Cs2UF6 (cesium uranium fluoride) (space group P2_1/c) by ML-r2SCAN+U (remark: without LO-TO splitting) => maximum zone-center phonon frequency (no LO-TO splitting) 497 cm^-1